Surrogate-model predictions

Compound; Theory; Remark; Work of separation [J/m²]
I-4 Ti3Ge(110)/Im-3m Li(100) interface; surrogate r2SCAN+rVV10; -; 1.77
P63/mmc Ti2AlC(0001)/P21 Te2O5(001) interface; surrogate r2SCAN+rVV10; this method failed a lab check: work of separation; 4.07
Ccce AuSn4(001)/Pnma HfSi(001) interface; surrogate r2SCAN+rVV10; -; 1.8
Pm-3n V3Si(111)/P-62m Pd2Si(0001) interface; surrogate r2SCAN+rVV10; -; 4.73
Pm-3m YAg(100)/Cmcm YGe3(021) interface; surrogate r2SCAN+rVV10; -; 2.8
Fm-3m Ca(110) on Fm-3m Pd(110); surrogate r2SCAN+rVV10; -; 3.74
F-43m SiC(110)/P4/mbm RbAlF4(001) interface; surrogate r2SCAN+rVV10; -; 0.2
Fm-3m Pd(111) on P42/mnm MgF2(101); surrogate r2SCAN+rVV10; this method failed a lab check: work of separation; 0.63